Estimates only: a machine-learned model predicted what each named method would give, and no value below is a calculation or measurement. Some random noise has been added.

Going by estimated r2SCAN, the solute segregation energy (energy with the dopant at its preferred interface site less that with it in the semiconductor) for an extra Ta atom between lattice sites at the buried interface of YSn3-covered SiGe(001) (remark: an idealized interface) should be -1.7 eV.
Density functional theory with estimated r2SCAN+rVV10 puts the work of adhesion (energy per area to part the interface into relaxed surfaces, leaving the impurity where the energy is lower) for Cu(111)/orthorhombic perovskite-type LaGaO3(100) with 11.7 C atoms per square nanometre between film and substrate (remark: this method failed a lab check: a work of adhesion's change between two substrates) at about 1.3 J/m2.
Our estimated r2SCAN+rVV10 estimate of the work of separation (relaxed, with the impurity staying on whichever surface gives the lower energy) for Mo(110) in contact with LaOCl(001) (matlockite structure) across an interface containing F impurities at 9.5e14 cm⁻² (remark: this method failed a lab check: a work of adhesion's change between two substrates) is 0.51 J/m2.
Estimated HSE06 pair binding energy (energy of the isolated neutral defects minus that of the neutral pair) for a complex of the O_i defect and Al occupying one Si site at nearest-neighbour separation in HfSiO4: 1.3 eV.
For Nb(110) on anti-CdI2-type Ta2C(01-11) with 12.6 atoms of C per square nanometre trapped beneath the film (remark: not checked against measurements), the relaxed interfacial work of separation at the estimated r2SCAN level of theory is about 3.34 J/m².
For a system consisting of C at an interstitial site as a nearest neighbour of substitutional La on the Si site in Si, the estimated HSE06 pair binding strength (energy by which the neutral pair lies below its separate neutral constituents) is 1.99 eV.
The estimated HSE06 data give the binding energy (drop in energy from two distant neutral defects to one neutral pair) for a pair of adjacent defects in GaN (P63mc) comprising Br at a site normally held by N and the B_i defect as about -0.2 eV.
The estimated HSE06 data give the binding energy (separated minus paired, all defects neutral) for the nearest-neighbour configuration of Br substituting for Ge and a single Cr atom replacing Ge in Ge as 1.99 eV.
